{"formula": "P2/c Lu2WO6(001) on P63/mmc MoTe2(0001)", "xc": "ML-r2SCAN+rVV10 with HSE06 band edges", "barrier height for holes going from the film to the substrate [eV]": -2.52}
{"formula": "TiGa2MgO6", "sg": "No. 146", "case": "neutral oxygen vacancy, O-rich limit", "xc": "ML-r2SCAN+U", "defect formation enthalpy ΔHf [eV]": 5.45}
{"formula": "Ga2InP3", "sg": "No. 216", "xc": "ML-r2SCAN+rVV10, quasi-harmonic to first order", "direction-averaged linear expansion coefficient αL(300 K) computed with the r2SCAN functional [×10⁻⁶ K⁻¹]": 5.1}
{"formula": "amorphous germanium-tellurium-sulfur (24 at.% Ge, 14 at.% Te and 62 at.% S)", "xc": "ML-DFT (r2SCAN)", "remark": "a learned potential made the glass", "static dielectric constant": 7.6}
{"formula": "Pd6Te4O12Br4", "sg": "No. 12", "xc": "ML-hybrid DFT (HSE06)", "estimated band gap [eV]": 2.31}
{"formula": "Fm-3m K2SiF6(110) on Pm-3m BaSnO3(110), fit 4", "xc": "ML-r2SCAN+rVV10", "remark": "this method failed a lab check", "work per unit area to separate the interface into two free surfaces [J m-2]": 0.85}
{"formula": "ruthenium metal", "sg": "No. 194", "case": "dilute solid solution of cobalt", "xc": "ML-DFT (r2SCAN)", "solution energy E_sol (elemental solute reference) [eV]": 0.57}
{"formula": "Ca8GaAl2", "sg": "C2/m", "xc": "ML-DFT (r2SCAN)", "bare plasma frequency ωpl [eV]": 1.74}
{"formula": "AgLa3GeS7", "sg": "No. 173", "case": "germanium vacancy, at the allowed chemical potentials that minimize its formation energy", "xc": "ML-r2SCAN with HSE06 band edges", "remark": "further charges may be stable", "ΔHf (EF = E_VBM + Eg/2) [eV]": 1.96}
{"formula": "AuAgCs4Sb2", "sg": "No. 12", "xc": "ML-r2SCAN+rVV10", "formation energy per atom [eV per atom]": -0.55}
{"formula": "Ar (111) [Fm-3m] deposited on La2TiO5 (001) [Pnma]", "xc": "ML-r2SCAN+rVV10", "remark": "this method failed a lab check", "work per unit area to separate the interface into two free surfaces [J m-2]": 0.18}
{"formula": "interface of GaP with In0.0625Al0.25Ga0.6875As (substrate: GaAs(001))", "xc": "ML-HSE06 + SOC", "remark": "this method failed a lab check", "barrier height for holes going from the first layer to the second layer [eV]": -0.17}
{"formula": "MoP on GaN(000-1)", "xc": "ML-r2SCAN with HSE06 band edges", "remark": "this method failed a lab check", "n-type barrier height [eV]": -0.13}
{"formula": "CdCa7O8", "sg": "No. 166", "xc": "ML-hybrid DFT (HSE06)", "formation energy per atom [eV per atom]": -2.77}
{"formula": "BeLa3CN2", "sg": "No. 123", "case": "neutral nitrogen vacancy, N-rich limit", "xc": "ML-DFT (r2SCAN)", "defect formation enthalpy ΔHf [eV]": 3.08}
{"formula": "MgZnAl4", "sg": "Pmm2", "case": "(201) surface", "xc": "ML-DFT (r2SCAN)", "r2SCAN-calculated hydrogen adsorption energy ΔE_H [eV]": -0.06}